Estimated by a model fitted to DFT

formula  theory  remark  work of separation [J/m²]
P6/mmm NbB₂(101̄1) on a Fm3̄m Pt(110) substrate  ML-estimated r²SCAN+rVV10  -  4.16
Fm3̄m Cu(111) on a Pa3̄ RuSe₂(100) substrate  ML-estimated r²SCAN+rVV10  this method failed a lab check: work of separation  1.78
P2₁3 PdGa(100) on a Cmmm CdUO₄(010) substrate  ML-estimated r²SCAN+rVV10  this method failed a lab check: work of separation  0.98
I4/mmm TiAl₃(101) on a P6₃mc Ru₇B₃(112̄0) substrate  ML-estimated r²SCAN+rVV10  -  4.86
Pm-3m TmTl(110) on P63/mmc Ta3AlC2(0001)  ML-estimated r²SCAN+rVV10  -  3.13
P6₃/mmc Co(0001) on a P6₂22 TaGe₂(101̄1) substrate  ML-estimated r²SCAN+rVV10  -  3.28
Pnma NiSi(011) on a P6̄m2 LiPd(101̄1) substrate  ML-estimated r²SCAN+rVV10  -  2.67
Fm3̄m Cu(100) on a Fm3̄m NbC(100) substrate  ML-estimated r²SCAN+rVV10  -  2.34
Zr-terminated SrZrO₃(010)–W(110) interface  ML-estimated r²SCAN+rVV10  this method failed a lab check: a work of adhesion's change between two substrates  1.86
Immm Ti3B4(001) on I4/mcm RbN3(101)  ML-estimated r²SCAN+rVV10  this method failed a lab check: work of separation  0.59
BiOCl(001)–Ir(111) interface  ML-estimated r²SCAN+rVV10  this method failed a lab check: a work of adhesion's change between two substrates  0.43
P6₃/mmc MoTe₂(0001) on an Ibam SiSe₂(010) substrate  ML-estimated r²SCAN+rVV10  -  0.22